Learned estimates of DFT results

compound & space group & case & theory & remark & result \\
\hline
Al0.4375Ga0.5625As0.4375Sb0.5625/In0.8125Al0.1875As0.25P0.75 heterojunction (substrate: GaAs(001)) & - & - & ML-HSE06 + spin-orbit coupling & this method failed a lab check & Ec(In0.8125Al0.1875As0.25P0.75) - Ec(Al0.4375Ga0.5625As0.4375Sb0.5625) -0.30 eV \\
Co(10-10)/GeSe monolayer & - & - & ML-r2SCAN+rVV10 & - & unrelaxed work of adhesion 3.07 J m⁻² \\
barium copper sulfur fluoride & No. 129 & (102) surface & ML-r2SCAN+rVV10 & - & ionization potential 3.05 eV \\
Ba0.5Ca0.5Hf0.25Sn0.75O3/KNbO3 heterojunction (substrate: SrSn0.75Ti0.25O3(001)) & - & - & an ML model of a dielectric-dependent hybrid + spin-orbit coupling & this method failed a lab check & Ec(KNbO3) - Ec(Ba0.5Ca0.5Hf0.25Sn0.75O3) -1.69 eV \\
Ta3S4 & No. 176 & - & ML-r2SCAN meta-GGA & - & plasma frequency 1.99 eV \\
Fm-3m Ir(100) on F-43m AlP(110), fit 2 & - & - & ML-r2SCAN+rVV10 & this method failed a lab check & work per unit area to separate the interface into two free surfaces 3.95 J m⁻² \\
Zr4AuN2 & Cmcm & - & ML-r2SCAN meta-GGA & - & formation energy from the elements -1.35 eV per atom \\
fluorite-type radium fluoride & - & - & ML-r2SCAN meta-GGA & without LO-TO splitting & top zone-centre optical mode 229 cm-1 \\